Ba$_{2}$PtCuZn$_{6}$ intermetallic (space group R$\bar{3}$m) was studied in ML-r²SCAN, where its interband ε2 (0.75 eV) equals 52.

Within ML-r²SCAN, Rh$_{4}$Ni$_{2}$Ru$_{5}$ intermetallic (space group P2/m) is found to have an interband ε2 (0.75 eV) of 142.

GeN$_{3}$Se$_{9}$Ta$_{9}$Ti (space group Pmm2) was studied in ML-r²SCAN+rVV10, where its interband ε2 (0.75 eV) equals 10.1.

Sr$_{2}$YBi$_{3}$ intermetallic (space group P$\bar{3}$m1) was studied in ML-r²SCAN+rVV10, where its interband ε2 (0.75 eV) equals 13.6.